Machine-learning estimates, not calculations

ML-estimated r²SCAN+rVV10 predicts that the Hf(0001)/Pd-ended PdCoO₂(0001) (delafossite type) interface (remark: this method has passed no lab check, and failed one on pairs that react) has an interfacial work of separation of 6.1 J m⁻².
ML-estimated r²SCAN+rVV10 predicts that the Pm3̄m MgAg(110)/P4̄3m Cu₃VSe₄(110) interface (remark: this method failed a lab check: work of separation) has an interfacial work of separation of 1.1 J m⁻².
ML-estimated r²SCAN+rVV10 predicts that R-3m Ti5Al2C3(0001) on P-62m SrP(10-10) (remark: this method failed a lab check: work of separation) has an interfacial work of separation of 2.5 J m⁻².
ML-estimated r²SCAN+rVV10 gives the K(110)/Al₂O₃(0001) (corundum structure) interface (remark: this method failed a lab check: a work of adhesion's change between two substrates) an interfacial work of separation of 0.8 J m⁻².